rhombohedral CdIn4Sb4Se (space group R3m) by ML-r²SCAN+rVV10 and r²SCAN → hole polaron stabilization energy 4 meV
rhombohedral Sr6Cu3P5 (space group R-3m) by ML-r²SCAN+rVV10 and r²SCAN → hole polaron stabilization energy 36 meV
tetragonal BiIn2S4 (space group P4/nnc) by ML-r²SCAN+rVV10 and r²SCAN → hole polaron stabilization energy 71 meV
orthorhombic Na2HgSiTe2S2 (space group Fmm2) by ML-DFT-r2SCAN → hole polaron stabilization energy 41 meV
Zn2SnS3 (space group Cc) by ML-DFT-r2SCAN → hole polaron stabilization energy 47 meV
BiGa2AlO6 (space group C2) by ML-DFT-r2SCAN → hole polaron stabilization energy 283 meV
hexagonal HoHS (space group P-6m2) by ML-DFT-r2SCAN → hole polaron stabilization energy 35 meV
NiAm2ZnO5 (space group Pnma) by ML-DFT-r2SCAN → hole polaron stabilization energy 137 meV
orthorhombic InAl4As5 (space group Imm2) by ML-DFT-r2SCAN → hole polaron stabilization energy 13 meV
orthorhombic SrB2C2 (space group Cmce) by ML-DFT-r2SCAN → hole polaron stabilization energy 31 meV
monoclinic Mg4Hf4O11 (space group Pm) by ML-DFT-r2SCAN → hole polaron stabilization energy 174 meV
triclinic V2Cd3Hg6S4O9 (space group P-1) by ML-r²SCAN+rVV10 and r²SCAN → hole polaron stabilization energy 92 meV
monoclinic RhSbP (space group P2_1/c) by ML-DFT-r2SCAN → hole polaron stabilization energy 5 meV
monoclinic InGaAlSb3 (space group Cc) by ML-r²SCAN+rVV10 and r²SCAN → hole polaron stabilization energy 2.6 meV
Rb3Ca3AlP4 (space group P63mc) by ML-DFT-r2SCAN → hole polaron stabilization energy 62 meV
orthorhombic BeSi6N8 (space group Imm2) by ML-DFT-r2SCAN → hole polaron stabilization energy 187 meV
monoclinic SeAs (space group P2_1/c) by ML-DFT-r2SCAN → hole polaron stabilization energy 7 meV
tetragonal HgZn3Te4 (space group I-42m) by ML-r²SCAN+rVV10 and r²SCAN → hole polaron stabilization energy 11 meV
cubic TaMnCoGa (space group F-43m) by ML-DFT-r2SCAN → hole polaron stabilization energy 8 meV
rhombohedral Si3Ir2S3 (space group R-3) by ML-DFT-r2SCAN → hole polaron stabilization energy 10 meV
tetragonal K4Na3LiO4 (space group I4/mmm) by ML-DFT-r2SCAN → hole polaron stabilization energy 393 meV
triclinic ScI3 (space group P-1) by ML-r²SCAN+rVV10 and r²SCAN → hole polaron stabilization energy 52 meV
hexagonal In3TlN4 (space group P6_3cm) by ML-DFT-r2SCAN → hole polaron stabilization energy 37 meV
monoclinic AgZnScSe3 (space group Cm) by ML-r²SCAN+rVV10 and r²SCAN → hole polaron stabilization energy 30 meV
BiIn2Te4 (space group P4/nnc) by ML-r²SCAN+rVV10 and r²SCAN → hole polaron stabilization energy 15 meV
orthorhombic Y6BiIrPt4Se12 (space group Pmma) by ML-DFT-r2SCAN → hole polaron stabilization energy 22 meV
tetragonal HgIn2Te4 (space group I-42m) by ML-r²SCAN+rVV10 and r²SCAN → hole polaron stabilization energy 9 meV
tetragonal BiIn2Se4 (space group P4/nnc) by ML-r²SCAN+rVV10 and r²SCAN → hole polaron stabilization energy 37 meV
monoclinic Ge2SbAsO8F2 (space group P2_1) by ML-DFT-r2SCAN → hole polaron stabilization energy 400 meV
Ba3ScInS6 (space group R-3c) by ML-r²SCAN+rVV10 and r²SCAN → hole polaron stabilization energy 98 meV
triclinic Ca4ZnCu2Si3Po2Se10 (space group P-1) by ML-DFT-r2SCAN → hole polaron stabilization energy 42 meV
orthorhombic MgBa2O3 (space group Imm2) by ML-DFT-r2SCAN → hole polaron stabilization energy 259 meV